formula  theory  remark  formation energy [eV/atom]
amorphous ZnO-In₂O₃-Ga₂O₃-SiO₂ (26.5 mol% SiO₂, 17.2 mol% In₂O₃ and 15.2 mol% Ga₂O₃, balance ZnO)  ML-r²SCAN+rVV10  a learned potential made the glass  -2.06
amorphous Se₄₅Te₂₈Ge₂₇  ML-r²SCAN+rVV10  a learned potential made the glass  -0.10
amorphous Fe51B36Co10Zn3  ML-r²SCAN  a learned potential made the glass  -0.03
amorphous Zr58Ta25Ni17 oxide  ML-r²SCAN+rVV10  a learned potential made the glass  -3.28
amorphous N62Se20La10Ti8 oxide  ML-r²SCAN+rVV10  a learned potential made the glass  -1.53
amorphous Ge₆₁Se₂₀Sb₁₉  ML-r²SCAN+rVV10  a learned potential made the glass  0.07
amorphous Sb21Ge12Se67  ML-r²SCAN+rVV10  a learned potential made the glass  -0.16
amorphous Sn₀.₈₂Ti₀.₁₈O₂  ML-r²SCAN+rVV10  a learned potential made the glass  -2.01
amorphous SnO₂-GeO₂-ZnO-In₂O₃ (28.3 mol% GeO₂, 23 mol% ZnO and 4.7 mol% In₂O₃, balance SnO₂)  ML-r²SCAN+rVV10  a learned potential made the glass  -1.71
amorphous C₉₇B₃ (2.369 g/cm3)  ML-r²SCAN+rVV10  a learned potential made the glass  0.57
B<sub>0.61</sub>Hf<sub>0.28</sub>Si<sub>0.11</sub>O<sub>x</sub>N<sub>y</sub> glass (N/(N+O) = 0.32)  ML-r²SCAN+rVV10  a learned potential made the glass  -2.31
amorphous P₇₅Sb₁₅Si₁₀  ML-r²SCAN+rVV10  a learned potential made the glass  0.03
amorphous S₇₆In₁₄Ge₁₀  ML-r²SCAN+rVV10  a learned potential made the glass  -0.24
amorphous Nb₀.₆₂Si₀.₃₈O₀.₉₇N₀.₈₉  ML-r²SCAN+rVV10  a learned potential made the glass  -1.97
amorphous P₂O₅-MgO (29.1 mol% MgO, balance P₂O₅)  ML-r²SCAN+rVV10  a learned potential made the glass  -2.41
amorphous Ca₇₄N₂₆ (2.877 g/cm3)  ML-r²SCAN+rVV10  a learned potential made the glass  -0.36
amorphous Fe83B9La8  ML-r²SCAN  a learned potential made the glass  0.11
amorphous Si₀.₇₃Hf₀.₂₇O₁.₇₇N₀.₁₅  ML-r²SCAN+rVV10  a learned potential made the glass  -2.95
amorphous Hf30Te32Se38  ML-r²SCAN+rVV10  a learned potential made the glass  -0.94
amorphous Zr70Al11Ta10Y9 oxide  ML-r²SCAN+rVV10  a learned potential made the glass  -3.58
amorphous HfO₂-Al₂O₃-SiO₂ (22.6 mol% SiO₂ and 19 mol% Al₂O₃, balance HfO₂)  ML-r²SCAN+rVV10  a learned potential made the glass  -3.42
amorphous Te68Sr28Y4 oxynitride with 50% N  ML-r²SCAN+rVV10  a learned potential made the glass  -1.06
amorphous B₉₂O₈ (2.358 g/cm3)  ML-r²SCAN+rVV10  a learned potential made the glass  -0.06
amorphous Si64Ti36 oxide  ML-r²SCAN+rVV10  a learned potential made the glass  -3.05
amorphous TiO₂-ZrO₂-Y₂O₃ (30.7 mol% ZrO₂ and 13.6 mol% Y₂O₃, balance TiO₂)  ML-r²SCAN+rVV10  a learned potential made the glass  -3.57
amorphous S79B16Hf5 oxynitride with 47% N  ML-r²SCAN+rVV10  a learned potential made the glass  -1.15
amorphous Fe₆₉Y₁₆B₁₅  ML-r²SCAN  a learned potential made the glass  0.06
amorphous SiO₂-B₂O₃-MgO (23 mol% MgO and 21.2 mol% B₂O₃, balance SiO₂)  ML-r²SCAN+rVV10  a learned potential made the glass  -2.82
amorphous Zn64P33In3 oxide  ML-r²SCAN+rVV10  a learned potential made the glass  -2.07
amorphous Ga₂O₃-doped ZrO₂ (18.3 mol% Ga₂O₃)  ML-r²SCAN+rVV10  a learned potential made the glass  -3.21
amorphous Zr₀.₆₃Si₀.₃₇O₀.₈₄N₀.₇₇  ML-r²SCAN+rVV10  a learned potential made the glass  -2.41
amorphous Co₇₄Zr₂₆ (2.558 g/cm3)  ML-r²SCAN+rVV10  a learned potential made the glass  0.09